Values estimated by a neural network for real and hypothetical materials:

trigonal BaPtSeO6 in P312, No. 149 by ML-r2SCAN => mean electron mass 1.56 electron masses
trigonal PdAlPaO6 in P-31c, No. 163 by ML-r2SCAN => mean electron mass 3.7 electron masses
tetragonal MgPd2C2N2O6 in I-4, No. 82 by ML-r2SCAN => mean electron mass 2.56 electron masses
monoclinic CsZnBr3 in C2/m, No. 12 by ML-r2SCAN+rVV10 => mean electron mass 0.38 electron masses
monoclinic SrPdLi2F8 in C2/m, No. 12 by ML-r2SCAN+rVV10 => mean electron mass 5.4 electron masses
orthorhombic Ga8Ni3Te12Se2 in Cccm, No. 66 by ML-r2SCAN+rVV10 => mean electron mass 1.21 electron masses
monoclinic SiO(SO3) in P21/c, No. 14 by ML-r2SCAN, without spin-orbit coupling, over all directions => mean electron mass 1.89 electron masses
monoclinic HfBaSi2O7 in C2, No. 5 by ML-r2SCAN => mean electron mass 0.74 electron masses